# Approximate values from a learned model for possibly hypothetical materials

Calculations on the (010) surface of C9H7CdO7 in P-1 (from the bulk band edges) with ML-r²SCAN+rVV10 yield an ionization potential of 6.43 eV.
With ML-r²SCAN+U, we obtain for the (001) surface of Be3VO5(OH)3 in P21/m (from the bulk band edges) an ionization potential of 7.74 eV.
Calculations on the (0001) surface of NiInGaBr6 in P312 (from the bulk band edges) with ML-HSE06 yield an ionization potential of 6.24 eV.
Calculations on YSbO₂S(001) in P2₁/m (from the bulk band edges) with ML-r²SCAN yield an ionization potential of 5.61 eV.
With ML-r²SCAN+U, we obtain for a (013) slab of iron aluminum oxide (Fe₉Al₇O₂₄) in P1 (from the bulk band edges) an ionization potential of 6.80 eV.
With ML-HSE06, we obtain for a (012) slab of strontium hafnium sulfide (Sr₂HfS₄) in Pbca (from the bulk band edges) an ionization potential of 5.63 eV.
Calculations on ordered Sn₀.₇₅Ge₀.₂₅Se(11-20) in R3m (from the bulk band edges) with ML-HSE06 yield an ionization potential of 4.41 eV.
With ML-HSE06, we obtain for a (110) slab of calcium magnesium nickel fluoride (CaMg₂NiF₈) in Cmmm (from the bulk band edges) an ionization potential of 9.06 eV.
Calculations on a (001) slab of strontium lanthanum copper selenide (SrLaCuSe₃) in Pnc2 (from the bulk band edges) with ML-HSE06 yield an ionization potential of 4.03 eV.
With ML-HSE06, we obtain for TiGa₂TeO₈(010) in Cmmm (from the bulk band edges) an ionization potential of 8.76 eV.
Calculations on a (110) slab of indium plutonium oxide (In₂Pu₂O₇) in C2/m (from the bulk band edges) with ML-HSE06 yield an ionization potential of 6.63 eV.
Calculations on CaAsO₃(010) in P-1 (from the bulk band edges) with ML-HSE06 yield an ionization potential of 7.19 eV.